# ML estimates

BaTe2 (I4/mcm), As on Te's site by ML-r2SCAN+rVV10 with HSE06 band edges (remark: further charges may be stable) -> (0/1-) CTL above the VBM 0.23 eV
LaB₃N₄ (P4̄3m), nitrogen antisite on the boron site by ML-HSE06 (remark: further charges may be stable) -> (0/1-) CTL above the VBM 2.53 eV
K3SmSb2 (Ia-3), Mg on K's site by ML-r2SCAN+rVV10 with HSE06 band edges (remark: further charges may be stable; 4f levels left out) -> (0/1-) CTL above the VBM 1.79 eV
ordered BeTe₀.₅S₀.₅ (I4̄2d), selenium at the sulfur position by ML-HSE06 (remark: further charges may be stable) -> (0/1-) CTL above the VBM 3.13 eV
Ga₂S₃ (P6₁), fluorine at the sulfur position by ML-r2SCAN with HSE06 band edges (remark: further charges may be stable) -> (0/1-) CTL above the VBM 2.00 eV
Cu₁₅TaNb₄S₂₀ (P4̄), manganese at the copper position by ML-r2SCAN with HSE06 band edges (remark: further charges may be stable) -> (0/1-) CTL above the VBM 2.17 eV
In7Ga21Te40 (Cmc21), Te vacancy by ML-r2SCAN+rVV10 with HSE06 band edges (remark: further charges may be stable) -> (0/1-) CTL above the VBM 0.92 eV
Cu₂InGaO₄ (P3̄m1), phosphorus at the oxygen position by ML-r2SCAN with HSE06 band edges (remark: further charges may be stable) -> (0/1-) CTL above the VBM 0.96 eV